AgNbO<sub>3</sub>/LaScO<sub>3</sub>, (001) orientation, at the in-plane lattice constant of LaScO<sub>3</sub>; an ML model of a dielectric-dependent hybrid with spin–orbit coupling (remark: this method failed a lab check); electron barrier from the first layer into the second 3.1 eV
CaHfO<sub>3</sub>/Sr<sub>0.5</sub>Pb<sub>0.5</sub>Zr<sub>0.5</sub>Sn<sub>0.5</sub>O<sub>3</sub>, (001) orientation, at the in-plane lattice constant of KTaO<sub>3</sub>; an ML model of a dielectric-dependent hybrid with spin–orbit coupling (remark: this method failed a lab check); electron barrier from the first layer into the second -1.5 eV